Task: estimate the ML-r2SCAN with HSE06 band edges result for O_i in Tb2Ho5Bi3O15 [Pm] (remark: further charges may be stable; 4f levels left out).
Answer: transition level above valence band (+1/0) 0.44 eV

Task: estimate the ML-DD-RSH-CAM result for F_Se in SnSb2Se3 [I4_1] (remark: further charges may be stable).
Answer: transition level above valence band (+1/0) 0.59 eV